Crystal; Theory; Remark; Work of interfacial separation per unit area [J m⁻²]
Zr(0001) on MoO2(−101) (tugarinovite structure); ML-r2SCAN+rVV10; this method failed a lab check; 4.00
Be(0001)/In2O3(11−20) (corundum structure); ML-r2SCAN+rVV10; this method failed a lab check; 2.27